Approximate values: calculated results with some random noise added.

With the approximate r2SCAN functional, the E_mig for 3D diffusion for Mn_{i} migration in bixbyite O3Sc2 (q = +2, unpaired electrons: 5) works out to 1.01 eV.
The predicted [0 0 1] migration barrier for Br_{i} migration in rutile GeO2 (q = +1), using approximate HSE06, is about 0.89 eV.
If you need the segregation energy with respect to a bulk site for the arsenic impurity occupying silicon site 1 in plane 3, surrounded by 4 Si, at an amorphous Ti0.33Si0.67 contact on silicon (sample 1), approximate HSE06 with spin–orbit coupling gives -0.84 eV.
For reference, the approximate PBE0 E_b for Mg_{Al}^{-1} + N_{O}^{-1} ⇌ (Mg_{Al}-N_{O})^{-2} (positive means attraction) for a substitutional N impurity at the O site adjacent to a substitutional Mg impurity at the Al site in rhombohedral perovskite AlLaO3 is -0.81 eV.
